Approximate values from a learned model for real and hypothetical materials (not simulated directly).

Gd2TeCl4 (C2/c) was studied in ML-hybrid DFT (HSE06), where its electronic permittivity equals 4.95. MgCrTi(PO4)3 (P1, No. 1) was studied in ML-hybrid DFT (HSE06), where its electronic permittivity equals 3.14. Within ML-r²SCAN and HSE06, CaRuF5 (calcium ruthenium fluoride) (C2/c, No. 15) is found to have an electronic permittivity of 2.33. La2ZrO5 (lanthanum zirconium oxide) (P21/m, No. 11) was studied in ML-r²SCANh, where its electronic permittivity equals 3.99. MgTaNbO6 (magnesium tantalum niobium oxide) (P-421m, No. 113) was studied in ML-DFT (r2SCAN), where its electronic permittivity by r2SCAN equals 4.90. BaSrTi2N4 (barium strontium titanium nitride) (P-1, No. 2) was studied in ML-hybrid DFT (HSE06), where its electronic permittivity equals 6.08. CsSi3BP4 (C2/m) was studied in ML-r²SCAN and r²SCAN+rVV10, where its electronic permittivity equals 6.50. CaAlO(BO3) (Ccc2, No. 37) was studied in ML-DFT (r2SCAN), where its electronic permittivity by r2SCAN equals 2.54. Within ML-DFT (r2SCAN), lutetium pyrogermanate (P21/c, No. 14) is found to have an electronic permittivity of 3.41. Within ML-hybrid DFT (HSE06), Ba3Y6Ag6Se3S13 (I4cm, No. 108) is found to have an electronic permittivity of 6.56. KHoGeS4 (P21) was studied in ML-DFT (r2SCAN), where its electronic permittivity by r2SCAN equals 4.53. Within ML-DFT (r2SCAN), Cs2Ca(SeO3)2 (R-3m, No. 166) is found to have an electronic permittivity of 2.93. Ca5Cr3O12Cl (P63) was studied in ML-hybrid DFT (HSE06), where its electronic permittivity equals 3.39. Within ML-r²SCANh, Pb3Mo2O9 (lead molybdenum oxide) (C2, No. 5) is found to have an electronic permittivity of 4.88. mercury(II) bromide iodide (Pnma, No. 62) was studied in ML-hybrid DFT (HSE06), where its electronic permittivity equals 4.74. Within ML-hybrid DFT (HSE06), V3Co9O16 (P-4m2) is found to have an electronic permittivity of 5.03.